# ML estimates

formula, functional, remark, electron barrier from the first layer into the second [eV]
LaSc0.25Ga0.75O3/LaAlO3 heterostructure grown on K0.5Ag0.5TaO3(001), an ML model of a dielectric-dependent hybrid + SOC, this method failed a lab check, -1.0
LaSc0.5Ga0.5O3/NaTaO3 heterostructure grown on SrZrO3(001), an ML model of a dielectric-dependent hybrid + SOC, this method failed a lab check, -2.4